At the ML-DFT-HSE06 level, hexagonal LaTa₃O₆ [P6₃/mcm] shows an estimated band gap of 2.08 eV.
At the ML-DFT-HSE06 level, orthorhombic Ba₄AgSe₃ [Pmmm] shows an estimated band gap of 0.00 eV.
At the ML-DFT-HSE06 level, NaCaP3O9 [P-1] shows an estimated band gap of 7.52 eV.
At the ML-DFT-HSE06 level, AgU(SO4)2·H2O [P3221] shows an estimated band gap of 3.68 eV.
At the ML-DFT-HSE06 level, monoclinic Pt₂HfO₆ [P2/m] shows an estimated band gap of 2.42 eV.
At the ML-G0W0 with spin-orbit coupling level, monoclinic osmium tetraphosphide [P2₁/c] shows an estimated band gap of 1.26 eV.
According to ML-DFT-HSE06, C14H17ClN2 [P-1] has an estimated band gap of 4.05 eV.
According to ML-DFT-HSE06, orthorhombic KZnAmS₃ [Cmcm] has an estimated band gap of 1.55 eV.
At the ML-DFT-HSE06 level, orthorhombic BaIn₂VF₆ [Pmmn] shows an estimated band gap of 1.94 eV.
According to ML-DFT-HSE06, tetragonal Ce₃Y₄N₆O₂ [P4/mmm] has an estimated band gap of 0.00 eV.
At the ML-DD-r²SCANH level, orthorhombic Mg₅BeAl₈Si₆C₁₅ [Cmcm] shows an estimated band gap of 2.88 eV.
At the ML-G0W0 with spin-orbit coupling level, Tl4VSbO8 [C2/m] shows an estimated band gap of 3.40 eV.